Q: What does ML-r²SCAN+U give for V2TaTiO6 (space group P1) (temp. 300 K)?
A: The isotopically pure lattice thermal conductivity is 11.3 W m-1 K-1.